Formula & Space group & System & Functional & Remark & Result \\
\hline
thallium tin molybdenum fluoride Tl$_{3}$Sn$_{2}$MoF$_{9}$ & No. 164 & - & ML-HSE & - & estimated E$_{g}$ 2.45 eV \\
tin manganese oxide SnMnO$_{4}$ & No. 10 & (101) surface & ML-r²SCAN & - & γ$_{surf}$ 1.30 J/m2 \\
Zn3Mn5O8 & Fmm2 & - & ML-r2SCAN+U and HSE06 & - & static dielectric constant κ 9.2 \\
Si0.4375Ge0.4375Sn0.125/Cd0.375Mg0.625S on ZnSe(001) & - & - & ML-HSE06+SOC & this method failed a lab check & CBO (Cd$_{0.375}$Mg$_{0.625}$S relative to Si$_{0.4375}$Ge$_{0.4375}$Sn$_{0.125}$) 0.04 eV \\